Surrogate-model predictions

film of TiB(001) [Pnma] on Ba2ZrO4(001) [I4/mmm] by ML-r2SCAN+rVV10 (remark: this method failed a lab check: work of separation) => ideal work of separation 1.6 J/m²